orthorhombic Au1 Ir1 Zn2 (Cmmm) by ML-r2SCAN -> Pugh's ductility index (B/G) 2.8
monoclinic Bi5 Sc6 Si4 Th2 (C2/m) by ML-r²SCAN+rVV10 -> ε_2 at 5 eV excluding the intraband (Drude) term 10